ML estimates for materials that may not exist:

orthorhombic SnGeRu<sub>3</sub>Rh<sub>3</sub> [Pmmn] was studied in ML-r²SCAN, where its shear modulus G equals 104 GPa.

Within ML-r²SCAN, ScV6Mg6 [Immm] is found to have a plasma frequency ω<sub>p</sub> of 2.33 eV.

Within ML-r²SCAN, copper containing dissolved calcium at 800 kelvin is found to have a grain boundary segregation free energy of -1.33 eV.

Within ML-r²SCAN, the (001) surface plane of monoclinic ZnSi<sub>15</sub>B<sub>8</sub>P<sub>8</sub> [C2] is found to have a γ<sub>surf</sub> of 1.55 J m-2.